La<sub>0.9</sub>Zr<sub>0.1</sub>O<sub>0.94</sub>N<sub>0.4</sub>/GaN stack by ML-r2SCAN with hybrid band edges (remark: a learned potential made the glass; this method failed a lab check) => conduction band lineup (La<sub>0.9</sub>Zr<sub>0.1</sub>O<sub>0.94</sub>N<sub>0.4</sub> measured from GaN) 0.7 eV